Estimates, from a fitted model

For each compound: ML-estimated melting temperature T_m [K]; ML-estimated volume per atom [Å³]; ML-estimated bulk modulus B [gigapascals]
In2FeO4 1983 12.61 160
rubidium dibromoiodate 522 37.8 9
SbIO (Pnma) 739 25.6 25
In3Nb 1433 20.9 90
Tl3HgBr5 550 32.5 17
cupric iodide (C2/m) 646 31.9 17
SrGa2Si2 1151 22.0 64
Sm3CdGaS7 1499 22.2 67
EuIn (Pm-3m) 1252 31.1 34
MgTm0.001Mo0.999O4 1352 13.48 80
CsBe9CSN7 1687 11.14 90
Pr2Ge2O7 1709 13.55 130
SrGa (Cmcm) 1102 31.2 32
SmF 1657 18.89 69
Ti0.95I0.05H2 1313 7.63 120
boron monoxide 1035 11.31 43
iron(II) hydride 897 6.18 120
TaBe3 2187 10.43 170
ZnSb2Ge 770 28.1 57
VSn 1488 18.73 100
CaInGaTe4 1116 32.3 26
Pb5Ge2 507 32.2 41
Br3Eu 879 30.1 24
Ca7P4N2O22 1356 12.54 75